{"compound": "NaCl-type HoS (100) grown on fcc Pd (111), coincidence cell 2", "method": "ML-r²SCAN+rVV10", "remark": "this method failed a lab check", "ideal work of separation [J/m^2]": 3.14}
{"compound": "RbPr2Nb6GeS9", "space_group": "I4/mmm", "system": "(213) facet", "method": "ML-r2SCAN meta-GGA", "surface formation energy [J/m^2]": 0.73}
{"compound": "BL Ta2PtS6", "method": "ML-r²SCAN+rVV10", "remark": "this method failed a lab check", "W_sep [J/m^2]": 0.342}
{"compound": "hexagonal TaSi2 (0001) grown on rhombohedral CaCN2 (01-12)", "method": "ML-r²SCAN+rVV10", "remark": "this method failed a lab check", "ideal work of separation [J/m^2]": 0.96}
{"compound": "Ti-Co-Be compound TiCo2Be", "space_group": "P4/mmm", "system": "neutral vacancy on the Co sublattice, Co-rich", "method": "ML-r2SCAN meta-GGA", "defect formation energy [eV]": 1.83}
{"compound": "Bi2SbAs3", "space_group": "Pmmn", "method": "ML-r²SCAN+rVV10", "bulk elastic modulus [GPa]": 46.4}
{"compound": "cesium copper titanium telluride (Cs2Cu2TiTe4)", "space_group": "Fmm2", "method": "ML-r2SCAN meta-GGA", "predicted band-gap energy [eV]": 1.10}
{"compound": "Cmcm Fe3Al2Si4(001) on Fm-3m ErAs(100)", "method": "ML-r²SCAN+rVV10", "remark": "this method failed a lab check", "ideal work of separation [J/m^2]": 1.97}
{"compound": "CsK2Sc7V2Cu2O20", "space_group": "P-1", "method": "ML-HSE06 hybrid DFT", "predicted band-gap energy [eV]": 2.54}
{"compound": "barium copper nickel oxide (Ba2Cu5Ni5O16)", "space_group": "P6_3mc", "method": "ML-r²SCAN+U+rVV10", "predicted band-gap energy [eV]": 0.00}
{"compound": "cubic HfW2O8", "method": "ML-r2SCAN meta-GGA", "εs": 10.2}
{"compound": "CuAs2O6", "space_group": "C2/c", "system": "(241) facet", "method": "ML-r2SCAN meta-GGA", "surface formation energy [J/m^2]": 0.47}
{"compound": "lead bismuth oxide (PbBi2O4)", "space_group": "R-3m", "method": "ML-r2SCAN meta-GGA", "lattice contribution to the thermal conductivity at 300 K (directional average, single isotope per element, r2SCAN + BTE) [W m⁻¹ K⁻¹]": 2.05}
{"compound": "Mo-Co compound MoCo3", "space_group": "P6_3/mmc", "system": "(10-13) facet", "method": "ML-r2SCAN meta-GGA", "work function Φ [eV]": 4.62}
{"compound": "rubidium tin gallium antimonide (Rb2Sn2GaSb)", "space_group": "P3m1", "method": "ML-r²SCAN+rVV10", "hole effective mass [m₀]": 0.265}
{"compound": "calcium iron tantalum nitride (Ca2Fe2TaN5)", "space_group": "Cmc2_1", "system": "(110) facet", "method": "ML-r2SCAN meta-GGA", "surface formation energy [J/m^2]": 1.27}
{"compound": "PaLa3O8", "space_group": "Cmmm", "method": "ML-HSE06 hybrid DFT", "formation enthalpy [eV/atom]": -3.40}
{"compound": "MgV3O(PO4)3", "space_group": "P2_1/m", "method": "ML-r²SCAN+U", "conduction-band effective mass [m₀]": 8.3}
{"compound": "AsNbO4", "space_group": "Cmmm", "system": "(101) facet", "method": "ML-r²SCAN+U", "E_vac − E_VBM [eV]": 6.57}
{"compound": "amorphous Nb0.7Hf0.16Ta0.14Ox", "method": "ML-r²SCAN+rVV10", "remark": "a learned potential made the glass", "formation energy [eV/atom]": -2.99}
{"compound": "amorphous Al28Hf72 at 2.558 g/cm³", "method": "ML-r²SCAN+rVV10", "remark": "a learned potential made the glass", "formation energy [eV/atom]": 0.06}
{"compound": "Sr2ZnGe2Te3S3", "space_group": "P3", "system": "(0001) facet", "method": "ML-r2SCAN meta-GGA", "E_vac − E_VBM [eV]": 5.55}
{"compound": "TaTiBi3As2O11", "space_group": "P-1", "method": "ML-r2SCAN meta-GGA", "hole effective mass [m₀]": 1.99}
{"compound": "potassium lithium magnesium telluride (KLi5MgTe4)", "space_group": "C2/c", "method": "ML-optB86b-vdW", "formation enthalpy [eV/atom]": -1.02}
{"compound": "Ga(OH)3", "space_group": "I-4", "method": "ML-r2SCAN meta-GGA", "r2SCAN electronic dielectric constant": 2.50}
{"compound": "NiRhZnIn", "space_group": "Pmmm", "method": "ML-r2SCAN meta-GGA", "Drude plasma frequency [eV]": 4.79}
{"compound": "C-type Lu2O3 (110) contacted by α-Ta (110)", "method": "ML-r²SCAN+rVV10 with HSE06 band edges", "remark": "this method failed a lab check", "Schottky barrier to the conduction band [eV]": 1.34}
{"compound": "Mo8P5 on β-Ga2O3(-201)", "method": "ML-r²SCAN with HSE06 band edges", "remark": "this method failed a lab check", "Schottky barrier to the conduction band [eV]": 0.35}
{"compound": "Ba0.5Ca0.5Hf0.25Sn0.75O3/CaHfO3 on NdScO3(001)", "method": "an ML model of a dielectric-dependent hybrid+SOC", "remark": "this method failed a lab check", "CBO (CaHfO3 − Ba0.5Ca0.5Hf0.25Sn0.75O3) [eV]": 1.82}
{"compound": "strontium chloride (SrCl2)", "space_group": "Pa-3", "method": "ML-PBE0", "ε∞": 2.78}
{"compound": "Sn-In compound Sn5In", "space_group": "R32", "system": "(01-12) facet", "method": "ML-DFT (PBEsol)", "surface formation energy [J/m^2]": 0.51}
{"compound": "strontium manganese nitride (Sr3MnN3)", "space_group": "P6_3/m", "system": "(11-20) facet", "method": "ML-r2SCAN meta-GGA", "work function Φ [eV]": 2.25}